At the ML-r2SCAN meta-GGA level, orthorhombic Mg₂Ni₆SnRh₂ (Imm2, orthorhombic) shows an E_f of -0.2 eV/atom. According to ML-r²SCAN+rVV10 with HSE06 band edges, cubic NaCl(100)/hexagonal Sc₂O₂S(0001) has a valence band lineup (film measured from the substrate) of -2.1 eV. According to ML-r2SCAN meta-GGA, the Y₃Zr/a-Al₂O₃ interface (remark: a learned potential made the glass) has an unrelaxed W_ad of 4.0 J m-2. According to ML-r2SCAN meta-GGA, orthorhombic Nd₂CuSc₃ (Imm2, orthorhombic) (remark: 4f levels left out) has a predicted band gap E_g of 0.0 eV. At the ML-HSE06 hybrid DFT level, Mg on In's site in In7AlAs8 (F-43m) (remark: further charges may be stable) shows an acceptor ionization energy (0/-1) of 0.0 eV. At the ML-r2SCAN meta-GGA level, a (100)-oriented surface of orthorhombic FeAl₂B₂ (Amm2, orthorhombic) shows a work function φ of 4.3 eV. According to ML-r2SCAN meta-GGA, triclinic W₂₄N₄₇H (P1, triclinic) has an E_f of -0.3 eV/atom. According to ML-r2SCAN meta-GGA, orthorhombic Y₄VMo₇B₈C₄ (Amm2, orthorhombic) has an E_f of -0.5 eV/atom.